Machine-learning estimates, not calculations

Task: estimate the ML-predicted HSE06 result for a Cl_C substitution paired with Cl on the C site in 4H-SiC in P63mc.
Answer: pair binding energy (Cl_C(+1) + Cl_C(+2) → Cl_C–Cl_C(+3)) 0.07 eV

Task: estimate the estimated HSE06 result for the C_O-W_Hf pair in ferroelectric orthorhombic HfO2.
Answer: Fermi-level-dependent binding energy at mid-gap 2.72 eV

Q: What does ML-predicted HSE06 give for a nearest-neighbor pair of oxygen in place of one nitrogen atom and bromine in place of one nitrogen atom in wurtzite AlN?
A: The binding energy (positive if they attract) (between neutral defects) is 0.9 eV.

Task: estimate the estimated HSE06 result for the Ca_Ga-Ge_Ga pair in wurtzite GaN in P63mc.
Answer: energy released by the reaction Ca_Ga(-1) + Ge_Ga(+1) → Ca_Ga–Ge_Ga(0) 0.56 eV

Task: estimate the ML-predicted HSE result for a defect pair of vanadium at an interstitial site and Cl at an interstitial site in sinoite (disilicon dinitride oxide).
Answer: binding energy Eb for neutral pair from neutral constituents (> 0 is attractive) 3.69 eV

Q: What does estimated HSE06 give for N on O's site next to interstitial F in rock-salt MgO?
A: The charge-conserving binding energy for N_O(0) + F_i(0) → N_O–F_i(0) is 1.64 eV.

Task: estimate the ML-estimated HSE06 result for B on the Si sublattice in the first coordination shell of a single Si interstitial in α-quartz SiO2.
Answer: binding energy (positive if they attract) (Fermi level at the valence band's top) 2.31 eV

Task: estimate the ML-estimated HSE06 result for the B_Si-Nb_Si complex in hafnon (HfSiO4).
Answer: complex binding energy, B_Si(+1) + Nb_Si(+1) → B_Si–Nb_Si(+2) 0.01 eV

Q: What does ML-HSE06 give for substitutional Mg on the Zn site adjacent to F on the Se sublattice in zinc-blende ZnSe?
A: The neutral binding energy is 0.46 eV.

Q: What does ML-HSE06 give for Fe on Zr's site next to interstitial Ni in monoclinic ZrO2?
A: The energy gain upon Fe_Zr(-1) + Ni_i(+1) → Fe_Zr–Ni_i(0) is 0.9 eV.

Task: estimate the ML-HSE06 result for a nearest-neighbor pair of an extra, interstitial hydrogen atom and an extra, interstitial cobalt atom in germanium.
Answer: binding energy for Co_i(+1) + H_i(-1) → Co_i–H_i(0) 0.98 eV

Task: estimate the ML-HSE06 result for a nearest-neighbor pair of Zr on the Sn site and a Be atom occupying a Sn site in rutile SnO2 in P42/mnm.
Answer: energy released by the reaction Be_Sn(+1) + Zr_Sn(0) → Be_Sn–Zr_Sn(+1) 0.54 eV

Task: estimate the ML-HSE06 result for the S-on-Si substitution and a single Cr interstitial side by side in silicon.
Answer: binding energy of the pair in charge state +1 1.23 eV

Task: estimate the ML-HSE06 result for the 1NN complex of the O-on-C substitution with interstitial C in diamond.
Answer: binding energy for O_C(-1) + C_i(-1) → O_C–C_i(-2) 4.83 eV

Q: What does ML-predicted HSE06 give for the first-neighbour pair formed by Sn at a site normally held by Ga and a single Ti atom replacing Ga in InGaZnO4 in P2/m (an ordered alloy)?
A: The neutral-state association energy is -0.29 eV.

Q: What does surrogate HSE06 give for B on Zr's site next to interstitial O in Hf0.5Zr0.5O2 in hafnia's polar orthorhombic form, with Hf and Zr in alternate (001) planes?
A: The energy lowering upon pairing, B_Zr(-1) + O_i(0) → B_Zr–O_i(-1) is 0.89 eV.

Task: estimate the ML-predicted HSE06 result for carbon on the nitrogen site next to copper at a boron site in h-BN in P63/mmc.
Answer: fixed-charge binding energy (q = +2) 2.81 eV

Task: estimate the estimated HSE06 result for Cl on O's site next to Sn on Si's site in ZrSiO4 in I41/amd.
Answer: energy lowering upon pairing, Cl_O(+1) + Sn_Si(0) → Cl_O–Sn_Si(+1) 0.3 eV

Q: What does surrogate HSE06 give for a single Al vacancy as a nearest neighbour of an extra Mn atom between lattice sites in alpha-Al2O3 in R-3c?
A: The energy released by the reaction v_Al(-3) + Mn_i(+1) → v_Al–Mn_i(-2) is 2.76 eV.

Q: What does ML-estimated HSE06 give for a Li_i interstitial beside As at a S site in zinc-blende ZnS?
A: The binding energy in the neutral charge state is 3.16 eV.

Q: What does surrogate HSE06 give for a nearest-neighbor pair of phosphorus substituting for lanthanum and a Ga_O substitution in rhombohedral perovskite LaAlO3?
A: The stabilization energy of the pair in Ga_O(-1) + P_La(+2) → Ga_O–P_La(+1) is 2.58 eV.

Task: estimate the estimated HSE06 result for a S atom occupying an O site beside C replacing an O atom in bixbyite In2O3.
Answer: neutral complex dissociation energy 0.86 eV

Q: What does ML-HSE06 give for the first-neighbour pair formed by the V_Zn defect and C on the O sublattice in wurtzite ZnO?
A: The energy lowering upon pairing, C_O(+4) + v_Zn(0) → C_O–v_Zn(+4) is 6.17 eV.

Q: What does ML-estimated HSE06 give for a complex of Mg on the In site and a Mn atom occupying an In site in zinc-blende InP?
A: The binding energy evaluated at the conduction band's bottom is -0.28 eV.

Task: estimate the ML-HSE06 result for the Mo_Ga substitutional defect directly beside an interstitial F atom in β-Ga2O3.
Answer: binding energy for Mo_Ga(+1) + F_i(-1) → Mo_Ga–F_i(0) 0.76 eV

Task: estimate the ML-estimated HSE06 result for substitutional N on the Ge site and F at an interstitial site on neighbouring sites in SiGe, ordered as zinc blende (the real alloy is random).
Answer: defect-pair binding energy for N_Ge(+1) + F_i(-1) → N_Ge–F_i(0) 1.33 eV

Q: What does ML-predicted HSE06 give for germanium substituting for beryllium paired with interstitial chlorine in α-BeO?
A: The stabilization energy of the pair in Ge_Be(-2) + Cl_i(-3) → Ge_Be–Cl_i(-5) is 0.56 eV.